Rough figures, taken from calculations and perturbed at random

According to approximate HSE06, Lu on Hf's site next to Si on Hf's site in monoclinic HfO2 (remark: some electrons of Lu_Hf–Si_Hf(-2) may be the host's own; some electrons of Lu_Hf–Si_Hf(-3) may be the host's own) has a -2/-3 level, VBM-referenced of 5.27 eV.

At the approximate HSE06 level, one Hf atom in place of a host Si atom as a nearest neighbour of Mg at a site normally held by Si in α-quartz SiO2 shows a transition level above valence band (-1/-2) of 3.36 eV.

According to approximate HSE06, one O atom in place of a host N atom and the V_B defect on neighbouring sites in BN (F-43m) (remark: v_B(-3) may not be converged) has a binding energy at E_F = the conduction band's bottom of 3.37 eV.

According to approximate HSE06, In atom at an interstitial site carrying total charge +3 in Ga2O3 (C2/m) (β-phase) (remark: In r2SCAN a form with the displaced host atom further from the guest, or the host further rearranged, lies up to 0.2 eV below the lowest compact form) has a diffusion barrier (along [0 1 0]) of 0.72 eV.

According to approximate HSE06, the C_Al-Mg_Al complex in corundum (Al2O3) has a (0/-1) level measured from the valence band maximum of 4.63 eV.

At the approximate HSE06 level, Ga replacing a Hf atom next to La on the Hf site in HfZrO4 (Pc) (an ordered alloy) shows a binding energy for E_F pinned at mid-gap of 0.07 eV.

According to approximate HSE06, In on Si's site next to Sb on Si's site in c-Si has a binding energy for all-neutral constituents of 1.73 eV.

According to approximate HSE06, the C_N-O_N complex in α-GaN has a binding energy of the complex formed via C_N(-1) + O_N(+1) → C_N–O_N(0) of 0.42 eV.

According to approximate HSE06, a vacancy left by a missing C atom immediately neighbouring Ga occupying one Si site in 4H-SiC (P63mc) has a stabilization energy of the pair in Ga_Si(-1) + v_C(+1) → Ga_Si–v_C(0) of 1.45 eV.

According to approximate HSE06, a complex of a B_C substitution and substitutional Ge on the C sublattice in diamond has a transition level above valence band (0/-1) of 1.6 eV.

At the approximate HSE06 level, the Mg_Ga-O_P complex in zinc-blende GaP shows a binding energy for Mg_Ga(-1) + O_P(0) → Mg_Ga–O_P(-1) of 0.95 eV.

At the approximate HSE06 level, a vacancy of O next to a vacancy of Zr in baddeleyite (ZrO2) shows a transition level below conduction band (-2/-3) of 0.36 eV.

At the approximate r2SCAN level, migration of interstitial fluorine in LaAlO3 (R-3c) (rhombohedral, charge -1) shows a migration barrier (in all three dimensions) of 0.55 eV.

According to approximate r2SCAN, Br interstitial, q = -1 in rutile TiO2 (remark: In r2SCAN another form that isn't compact lies up to 0.2 eV below the one that the barrier counts from; The lowest form's or the saddle's largest moves, in the smaller cell and then in HSE06, add up to over 0.8 Å, so HSE06's value is less sure) has an energy barrier for diffusion (excluding formation) (in all three dimensions) of 0.77 eV.